## monoclinic barium tin telluride Ba2SnTe4 in P2_1/c, No. 14, at 300 K
ML-r2SCAN+rVV10 results
lattice thermal conductivity without isotope scattering: 0.35 W m-1 K-1

## orthorhombic yttrium hafnium nitride YHf3N6 in Pmn2_1, No. 31, (010) face
ML-r2SCAN meta-GGA results
workfunction: 4.40 eV

## tetragonal Y4Ti3Si6Pd2Pt8 in P4/mmm, No. 123, (110) face
ML-r2SCAN meta-GGA results
workfunction: 4.01 eV

## Fe5Sb2 in Ibam
ML-r2SCAN+rVV10 results
shear modulus: 38.1 GPa